These calculated values have been blurred a little, so none is exact

Formula	Case	Functional	Migration barrier (along [1 0 0]) [eV]
HfO2	interstitially diffusing As, q = -1, polar orthorhombic	approximate r2SCAN	0.99